SnTi2O6 [No. 15], Sn(Ti)
functional: an ML model of the study of a defect (r2SCAN, against HSE06's band edges, with one trapped carrier's self-interaction removed)
remark: further charges may be stable
defect's formation energy in mid-gap, under the growth that favours it: 0.60 eV